ML-r²SCAN+rVV10 predicts that P$_3$H$_{25}$C$_{23}$Br$_6$O$_8$ in R3 has a compression modulus of 11 GPa.